{"compound": "AgGaTe3Zn", "space_group": "Cm", "system": "substitutional C impurity at the Te site (CTe)", "method": "ML-r2SCAN+rVV10 with HSE06 band edges", "remark": "further charges may be stable", "trap level Et − Ev (0/-) [eV]": 0.1}
{"compound": "As3Be2PSn2", "space_group": "C2", "system": "P vacancy (VP)", "method": "ML-DD-RSH-CAM", "remark": "further charges may be stable", "trap level Et − Ev (+/0) [eV]": 0.5}
{"compound": "amorphous As28In11Se61", "method": "ML-r2SCAN+rVV10", "remark": "a learned potential made the glass", "Young's modulus of elasticity [GPa]": 19}
{"compound": "Sc3Y", "space_group": "Amm2", "method": "ML-r2SCAN+rVV10", "estimated E_gap [eV]": 0.0}
{"compound": "O8TiZr3", "space_group": "I-42m", "system": "substitutional vanadium impurity at the Zr site", "method": "ML-r2SCAN with HSE06 band edges", "remark": "further charges may be stable", "trap level Et − Ev (0/-) [eV]": 3.0}
{"compound": "amorphous Nb76S12Ti12 oxide", "method": "ML-r2SCAN+rVV10", "remark": "a learned potential made the glass", "Young's modulus of elasticity [GPa]": 65}
{"compound": "beta-cadmium uranate", "system": "O self-interstitial (O_i), under the most favorable growth conditions for the defect", "method": "ML-r2SCAN with HSE06 band edges", "remark": "further charges may be stable", "formation energy with the Fermi level at midgap [eV]": 2.3}
{"compound": "Cu2Mg2Na3Sb5Zr3", "space_group": "P3m1", "method": "ML-r2SCAN meta-GGA", "formation enthalpy [eV atom⁻¹]": -0.6}